Surrogate-model predictions

Pm-3m NbRh3(111) deposited on F-43m ZnS(110) was studied in ML-estimated r2SCAN+rVV10 (remark: this method failed a lab check: work of separation), where its work of separation equals 1.89 J/m².
Within ML-estimated r2SCAN+rVV10, Im-3m Fe(100) deposited on P6_3/mmc Ru(0001) is found to have a work of separation of 4.78 J/m².
P6_3/mmc Be(0001) deposited on F-43m BAs(110) was studied in ML-estimated r2SCAN+rVV10 (remark: this method failed a lab check: work of separation), where its work of separation equals 1.52 J/m².
Within ML-estimated r2SCAN+rVV10, P-3m1 CaMg2N2(0001) deposited on P4_2/mmc PtS(100) is found to have a work of separation of 2.17 J/m².
Within ML-estimated r2SCAN+rVV10, W(110) on BaO-ended BaSnO3(001) (cubic perovskite structure) (remark: this method failed a lab check: a work of adhesion's change between two substrates) is found to have a work of separation of 1.22 J/m².
P4/mmm MnIr(110) deposited on Pm-3m KTaO3(110) was studied in ML-estimated r2SCAN+rVV10 (remark: this method failed a lab check: work of separation), where its work of separation equals 1.48 J/m².
Pm-3m HoMg(100) on I4/mcm Cr5B3(001) was studied in ML-estimated r2SCAN+rVV10, where its work of separation equals 4.33 J/m².
Within ML-estimated r2SCAN+rVV10, P6_3/mmc NiSb(10-11) deposited on P4/mmm NbRu(111) is found to have a work of separation of 3.75 J/m².
Within ML-estimated r2SCAN+rVV10, Fm-3m La(111) deposited on Pm-3m LaZn(100) is found to have a work of separation of 2.05 J/m².
I4/mcm Hf2Si(211) deposited on R3c BaB2O4(11-20) was studied in ML-estimated r2SCAN+rVV10 (remark: this method failed a lab check: work of separation), where its work of separation equals 1.22 J/m².
Within ML-estimated r2SCAN+rVV10, Pnma Ni3B(010) deposited on Fm-3m NbN(100) is found to have a work of separation of 3.42 J/m².
Within ML-estimated r2SCAN+rVV10, P63/mmc NiSb(0001) on Pnma PdGe(111) is found to have a work of separation of 3.03 J/m².
P6_3/mmc Zr(0001) deposited on Pnma CsPbBr3(010) was studied in ML-estimated r2SCAN+rVV10 (remark: this method failed a lab check: work of separation), where its work of separation equals 1.92 J/m².
Within ML-estimated r2SCAN+rVV10, Pnma Ni3B(001) deposited on I4_1/amd TbVO4(110) (remark: this method failed a lab check: work of separation) is found to have a work of separation of 1.6 J/m².
P6_3/mmc GaSe(0001) deposited on Pnma YCuS2(100) was studied in ML-estimated r2SCAN+rVV10, where its work of separation equals 0.27 J/m².
P4/mmm MnPt(110) on I4/mcm TlSe(100) was studied in ML-estimated r2SCAN+rVV10 (remark: this method failed a lab check: work of separation), where its work of separation equals 1.62 J/m².